Estimated by a model fitted to DFT

Formula; Space group; Case; Theory; Remark; Result
tetragonal ZrO2; -; In substituting Zr and migrating via a Zr vacancy, q = -5; ML-estimated r2SCAN; -; activation energy for migration 2.68 eV
alpha-Al2O3; R-3c; Cl on the O sublattice and one Cd atom in place of a host Al atom side by side; surrogate HSE06; shallow levels aren't counted; 0/-2 level relative to the VBM 8.04 eV